Machine-learning estimates, not calculations

## InGaZnO4 (P2/m), Mg substituting for Zn beside substitutional Ag on the Zn sublattice, an ordered alloy
ML-estimated HSE06 results
binding energy (positive if they attract) (between neutral defects): 0.06 eV

## HfO2 (Pca21), W substituting for Hf paired with a V_Hf vacancy
ML-HSE06 results
charge-neutral pair binding energy: 4.12 eV

## monoclinic Ga2O3, Si replacing a Ga atom paired with Ta replacing a Ga atom
ML-predicted HSE06 results
energy gain upon Si_Ga(+1) + Ta_Ga(+2) → Si_Ga–Ta_Ga(+3): -0.51 eV

## 3C-SiC, B_C-Sb_Si complex
ML-HSE06 results
pair binding energy at total charge +1: 0.61 eV

## CaF2 (Fm-3m), Mo_Ca-Ti_Ca pair
ML-predicted HSE06 results
binding energy of the complex formed via Mo_Ca(-1) + Ti_Ca(-1) → Mo_Ca–Ti_Ca(-2): 0.9 eV

## monoclinic ZrO2 (P21/c), Sb in place of one Zr atom next to Ti replacing a Zr atom
ML-predicted HSE06 results
complex binding energy for total charge +2: 0.02 eV

## α-GaN, Y substituting for Ga paired with interstitial N
surrogate HSE06 results
binding energy of the pair in charge state +1: 0.03 eV

## zinc-blende GaAs, complex of iodine on the arsenic site and a lithium interstitial
ML-HSE06 results
binding energy (positive if they attract) (I_As(+2) + Li_i(+1) → I_As–Li_i(+3)): -0.63 eV